Neural-network predictions (not calculations)

amorphous (HfO2)0.585(SiO2)0.351(Li2O)0.064 | ML-r2SCAN+rVV10 (remark: a learned potential made the glass) | mass density (ρ) 6.41 g/cm^3
La2W3Sn5 (space group Pmma) | ML-r²SCAN | E_f -0.21 eV/atom
CdGaAsTe (space group R3m) | ML-HSE06+D3 | predicted E_gap 0.34 eV
AgZnBiSe3 (space group Cm) | ML-r²SCAN | electronic part of the relative permittivity at the r²SCAN level 9.8
BeGeAs2 (space group I-42d) | ML-HSE06 with spin-orbit coupling where it matters, averaged at 300 K, over all directions | average effective mass of holes with the HSE06 hybrid functional 0.318 m0
La2Pd2In (space group P4/mbm), neutral Pd vacancy, Pd-rich | ML-r²SCAN | ΔEf 1.55 eV
amorphous Y0.6Ti0.4O1.7 on monolayer WS2 | ML-r2SCAN with hybrid band edges (remark: a learned potential made the glass; this method failed a lab check) | barrier height for electrons going from the semiconductor to the insulator 2.09 eV
Ce2Zr4Ta8Nb13Al (space group R3) | ML-PBEsol | shear modulus 33.5 GPa
amorphous (SiO2)0.838(SnO2)0.115(Al2O3)0.047 | ML-r²SCAN (remark: a learned potential made the glass) | DC dielectric constant 4.69
ordered SnTe0.8S0.2 (space group R3m), nitrogen dopant on a tellurium site (N_Te) | ML-r2SCAN+rVV10 with HSE06 band edges (remark: further charges may be stable) | acceptor ionization energy (0/−1) 0.00 eV
(110) Rh3Pt4 surface (space group Immm) | ML-r²SCAN | E_surf 1.93 J m⁻²
Cu3(MoO3)2Br2 (space group C2/m) | ML-HSE06 | predicted E_gap 0.82 eV
(001) La2Fe2C3 surface (space group C2/m) | ML-r²SCAN | WF 2.23 eV
amorphous Si12Se88 | ML-HSE06 (remark: a learned potential made the glass) | predicted gap without tail states 2.39 eV
K3TlCu2Sn2Se2S6 (space group P-1) | ML-r2SCAN+rVV10 | electron effective mass m* 0.90 m0
(001) Mg2Sc3N5 surface (space group I4/mmm) | ML-PBEsol | WF 4.04 eV
Sr4Ni2In5 (space group P2/m) | ML-r²SCAN | unscreened plasma frequency 3.81 eV
amorphous Sb46Ge16Se19S19 | ML-r2SCAN+rVV10 (remark: a learned potential made the glass) | tensile modulus 27.2 GPa
body-centered cubic molybdenum, dilute solid solution of silicon | ML-r²SCAN | solution energy relative to the elemental solute -0.54 eV
WSe2(0001) on Rb2TeCl6(111) | ML-r2SCAN+rVV10 (remark: this method failed a lab check) | interface separation energy 0.26 J m⁻²
Si12NiSn3Te4W (space group Pnma) | ML-vdW-DF-cx | predicted E_gap 0.00 eV
InAlP (In content 87.5%)/GeSn (Sn content 3.125%) heterojunction, (001) orientation, at the in-plane lattice constant of Si0.5Ge0.5 | ML-HSE06 with spin–orbit coupling (remark: this method failed a lab check) | barrier height for holes going from the first layer to the second layer -1.00 eV
Td-WTe2/1L BiOI contact | ML-r2SCAN+rVV10 | energy per unit area to separate the interface into unrelaxed slabs 0.21 J m⁻²
monolayer WSi2N4 on TiSe2 | ML-r2SCAN+rVV10 with HSE06 band edges (remark: this method failed a lab check) | Schottky barrier height for electrons 2.32 eV